ML-r2SCAN+U shifted to the HSE06 gap predicts that Cl₂F₆K₂V₃ [P2₁/c, No. 14] has a static refractive index n(0) of 1.590.
ML-r2SCAN shifted to the HSE06 gap gives F₆GeMg [R3̄, No. 148] a static refractive index n(0) of 1.404.
ML-r2SCAN+U shifted to the HSE06 gap gives F₁₃O₃Rb₈V₄ [I4mm, No. 107] a static refractive index n(0) of 1.65.
ML-r2SCAN+rVV10 shifted to the HSE06 gap predicts that (C₆H₁₀O₄N₂)F₂ [P1̄, No. 2] has a static refractive index n(0) of 1.61.
ML-r2SCAN shifted to the HSE06 gap predicts that Na₂NpO₆Y [P2₁/c, No. 14] has a static refractive index n(0) of 2.02.
ML-r2SCAN shifted to the HSE06 gap + SOC gives AgBiSe₄Sr₂ [P2/m, No. 10] a static refractive index n(0) of 2.97.
ML-r2SCAN shifted to the HSE06 gap predicts that Ag₃FS [Pnma, No. 62] has a static refractive index n(0) of 2.68.
ML-r2SCAN shifted to the HSE06 gap predicts that Ta2Cr2Cu2Pd3Se12 [P-1] has a static refractive index n(0) of 4.01.
ML-r2SCAN+rVV10 shifted to the HSE06 gap predicts that CaCu2O3 [Pmmn] has a static refractive index n(0) of 2.25.
ML-r2SCAN+U shifted to the HSE06 gap predicts that Li2POF4 [Cc] has a static refractive index n(0) of 1.435.
ML-r2SCAN+U shifted to the HSE06 gap gives CdIMnS₅ [P1̄, No. 2] a static refractive index n(0) of 3.01.
ML-r2SCAN+rVV10 shifted to the HSE06 gap predicts that C₁₀H₉BrO₃ [P1̄, No. 2] has a static refractive index n(0) of 1.79.
ML-r2SCAN+rVV10 shifted to the HSE06 gap gives B₂Cl₈CsNa [P1̄, No. 2] a static refractive index n(0) of 1.65.
ML-r2SCAN+rVV10 shifted to the HSE06 gap predicts that GeLi₂Se₄Sn [Cm, No. 8] has a static refractive index n(0) of 2.75.
ML-r2SCAN shifted to the HSE06 gap + SOC gives C₈H₂₂I₆O₂Pb [P2₁/c, No. 14] a static refractive index n(0) of 2.02.
ML-r2SCAN+rVV10 shifted to the HSE06 gap gives Cd₂Cl₉Cs₃Sr [P3̄m1, No. 164] a static refractive index n(0) of 1.73.
ML-r2SCAN+rVV10 shifted to the HSE06 gap gives ZnSb2O3Cl2 [Pnma] a static refractive index n(0) of 2.00.
ML-r2SCAN shifted to the HSE06 gap predicts that AsLiO₃ [Pn3̄, No. 201] has a static refractive index n(0) of 1.85.
ML-r2SCAN shifted to the HSE06 gap gives CsO₁₂P₃Zr₂ [P2₁/c, No. 14] a static refractive index n(0) of 1.67.
ML-r2SCAN+rVV10 shifted to the HSE06 gap gives C₁₃H₁₇N₇O [P1̄, No. 2] a static refractive index n(0) of 1.75.
ML-r2SCAN shifted to the HSE06 gap gives Na6(SeO5)(SeO4) [P41212] a static refractive index n(0) of 1.62.
ML-r2SCAN+rVV10 shifted to the HSE06 gap predicts that FGe₂NSr₆ [Fm3̄m, No. 225] has a static refractive index n(0) of 3.74.
ML-r2SCAN+rVV10 shifted to the HSE06 gap gives AtBr₂Fr [R3̄m, No. 166] a static refractive index n(0) of 1.96.
ML-r2SCAN+rVV10 shifted to the HSE06 gap predicts that BiPSr₃ [Pnma, No. 62] has a static refractive index n(0) of 2.87.
ML-r2SCAN+rVV10 shifted to the HSE06 gap gives C₈H₉ClI₄O [P1̄, No. 2] a static refractive index n(0) of 2.00.
ML-r2SCAN shifted to the HSE06 gap predicts that Li₃NO₄ [Pnma, No. 62] has a static refractive index n(0) of 1.570.
ML-r2SCAN shifted to the HSE06 gap predicts that Sr3LaRhO6 [R-3c] has a static refractive index n(0) of 2.07.
ML-r2SCAN shifted to the HSE06 gap predicts that F₃Rh [Fd3̄m, No. 227] has a static refractive index n(0) of 1.83.
ML-r2SCAN shifted to the HSE06 gap predicts that IrReSi₃ [Pbcn, No. 60] has a static refractive index n(0) of 3.97.
ML-r2SCAN+rVV10 shifted to the HSE06 gap gives Am4OBr6 [P63mc] a static refractive index n(0) of 2.22.
ML-r2SCAN shifted to the HSE06 gap gives Ge₃S₄TcTe [F4̄3m, No. 216] a static refractive index n(0) of 3.65.
ML-r2SCAN shifted to the HSE06 gap gives SrBi4Si3O13 [P63] a static refractive index n(0) of 2.03.